Zr(O2)F5 (Imm2)
functional: ML-r²SCAN+rVV10
electron effective mass m*: 7 m₀

I4/mmm Gd2BiO2(001) on Fm-3m TiN(100)
functional: ML-r²SCAN+rVV10
remark: this method failed a lab check
work of separation per unit area: 1.5 J m⁻²